BeAg2SiS4 (I-4); ML-r2SCAN; high-frequency dielectric constant ε∞ (r2SCAN): 5.9
Pd2In2O7 (Fd-3m); ML-HSE06; electronic contribution to the dielectric constant: 6.9
BaSrMn2O6 (P31m); ML-r2SCAN; high-frequency dielectric constant ε∞ (r2SCAN): 5.5
CaB2TeO6 (P-31c); ML-r2SCAN; electronic contribution to the dielectric constant: 3.8
BaSr2Si3O9 (P-1); ML-HSE06; electronic contribution to the dielectric constant: 2.7
NbLu2O6 (P2/c); ML-HSE06; electronic contribution to the dielectric constant: 4.7
SbO5S (P-1); ML-HSE06; electronic contribution to the dielectric constant: 3.6
SnSrSi3O9 (P-6c2); ML-r2SCAN; electronic contribution to the dielectric constant: 2.7
Tl2SeI4 (P4/mmm); ML-HSEsol; electronic contribution to the dielectric constant: 5.9
HfTeS4 (C2/m); ML-HSE06; electronic contribution to the dielectric constant: 10
SrCaSi2P4 (I-4); ML-HSE06; electronic contribution to the dielectric constant: 8
NbBAsCl3O4 (Pnma); ML-r2SCAN; high-frequency dielectric constant ε∞ (r2SCAN): 3.4